* layered LiNbO2, Li monovacancy, in the growth environment that most promotes this defect: ML-r2SCAN with HSE06 band edges (remark: further charges may be stable) defect formation enthalpy with the Fermi energy at midgap -0.5 eV
* Ca2ZnO3 [Cmc21, no. 36], F replacing O, in the growth environment that most promotes this defect: ML-r2SCAN with HSE06 band edges (remark: further charges may be stable) defect formation enthalpy with the Fermi energy at midgap -0.1 eV